Estimates, from a fitted model

Columns: ML-estimated thermal conductivity [W/(cm K)]; ML-estimated atomic volume [Å³ per atom]
RbLi2P 0.0272, 23.4
Nd2FeAs2O [C2/m] 0.0207, 19.51
Sr0.9Eu1.1SnSe4 0.0087, 29.7
Ba3Zr2Se7 0.0069, 29.5
RbCd2Br5 0.0052, 32.1
Si3Pd 0.183, 16.32
Na0.99Ag0.01Br 0.0233, 26.8
Sn3Te3SSe2Sb2 0.00432, 29.1
SrAsHO4 0.0223, 13.11
Cs0.495Rb0.055Ag0.4InTe2 0.00365, 37.2
SmSc3TiO8 0.0224, 11.89
AgI0.8Cl0.2 0.00158, 31.0
Mg2GaAgS4 0.0158, 21.9
Li4ZrSi2 0.0268, 17.06
Cs6KAg2Hg3I15 0.00253, 44.3
Zr0.7Gd0.3O1.926 0.0247, 12.53
Fe2PdO4 0.077, 11.03
LiY0.99Er0.01F4 [I41/a] 0.056, 11.98
NiCl 0.131, 17.87
Zr0.66Y0.34O1.926 0.0305, 12.40
Si0.75Ge0.25C 1.29, 10.75
VS3 0.0378, 17.84
GaGeTe3 [R-3] 0.0104, 29.8
HfBi 0.095, 24.6
Ce0.75Pr2.25GaN0.95 0.055, 24.3
ZrReP 0.121, 15.47
Mn3SeF16 0.0135, 13.90
Mn0.8Co0.2PS3 0.0399, 20.7
Hf0.9Zr0.1Cu1.06As2 0.072, 17.35
Ca2C 0.058, 22.7
EuCd3Cl8 0.0099, 26.2
Ni2Te3As 0.166, 21.0